Estimated by a model fitted to DFT

## Co(0001) on a NiSi(210) substrate
estimated r2SCAN+rVV10 results
remark: this method has passed no lab check, and failed one on pairs that react
separation work: 3.54 J/m2

## WB(001)/CuPN2(101) interface
estimated r2SCAN+rVV10 results
remark: this method failed a lab check: work of separation
ideal work of separation (W_sep): 2.51 J/m2

## WP2(021)/Hf(0001) interface
estimated r2SCAN+rVV10 results
ideal work of separation (W_sep): 4.32 J/m2

## TiB2(10-11)/AlB2(10-11) interface
estimated r2SCAN+rVV10 results
ideal work of separation (W_sep): 4.99 J/m2

## V6Si5(110)/ZnGeO3(0001) interface
estimated r2SCAN+rVV10 results
remark: this method failed a lab check: work of separation
ideal work of separation (W_sep): 1.25 J/m2

## AlB2(0001)/FeSn(10-10) interface
estimated r2SCAN+rVV10 results
ideal work of separation (W_sep): 2.57 J/m2

## PdCu3(111)/AlN(10-10) interface
estimated r2SCAN+rVV10 results
remark: this method failed a lab check: work of separation
ideal work of separation (W_sep): 2.17 J/m2

## NiSb(10-10)/Sr2TiO4(001) interface
estimated r2SCAN+rVV10 results
remark: this method failed a lab check: work of separation
ideal work of separation (W_sep): 0.69 J/m2

## P4/mmm CoPt(101) on P63/mmc Ti2GaN(0001)
estimated r2SCAN+rVV10 results
ideal work of separation (W_sep): 5.51 J/m2

## TaB2(0001)/NbAs(001) interface
estimated r2SCAN+rVV10 results
ideal work of separation (W_sep): 5.05 J/m2

## TaTe2(20-1)/Ir(100) interface
estimated r2SCAN+rVV10 results
ideal work of separation (W_sep): 1.84 J/m2

## TiGa3(001)/Os(10-11) interface
estimated r2SCAN+rVV10 results
ideal work of separation (W_sep): 5.36 J/m2

## Nb(110) on a C-ended W2C(110) substrate
estimated r2SCAN+rVV10 results
remark: this method has passed no lab check, and failed one on pairs that react
separation work: 4.54 J/m2

## Cu(111)/ZnSiO3(100) interface
estimated r2SCAN+rVV10 results
remark: this method failed a lab check: work of separation
ideal work of separation (W_sep): 1.28 J/m2

## NdCd(100)/SrHfO3(010) interface
estimated r2SCAN+rVV10 results
remark: this method failed a lab check: work of separation
ideal work of separation (W_sep): 1.66 J/m2

## AgMg(110) on a S-ended Ti2SC(0001) substrate
estimated r2SCAN+rVV10 results
remark: this method has passed no lab check, and failed one on pairs that react
separation work: 1.83 J/m2

## NiAl(110) on a Cu2O(111) substrate
estimated r2SCAN+rVV10 results
remark: this method failed a lab check: a work of adhesion's change between two substrates
separation work: 2.19 J/m2

## MoSi2(110)/ZrTe5(010) interface
estimated r2SCAN+rVV10 results
ideal work of separation (W_sep): 0.9 J/m2

## Mg(0001)/SnSe(100) [Pnma] interface
estimated r2SCAN+rVV10 results
remark: this method failed a lab check: work of separation
ideal work of separation (W_sep): 0.52 J/m2

## NbP(001)/NbAs2(20-1) interface
estimated r2SCAN+rVV10 results
ideal work of separation (W_sep): 3.6 J/m2

## Fm-3m Ir(100) on I-4 Cu2ZnSnS4(100)
estimated r2SCAN+rVV10 results
remark: this method failed a lab check: work of separation
ideal work of separation (W_sep): 2.9 J/m2

## Ir(001) on TiSi2(111) (C54 structure)
estimated r2SCAN+rVV10 results
remark: this method has passed no lab check, and failed one on pairs that react
separation work: 5.14 J/m2

## Y2BiO2(101)/TiRu(100) interface
estimated r2SCAN+rVV10 results
ideal work of separation (W_sep): 2.3 J/m2

## Sc2O2S(0001)/GeS(100) interface
estimated r2SCAN+rVV10 results
ideal work of separation (W_sep): 0.35 J/m2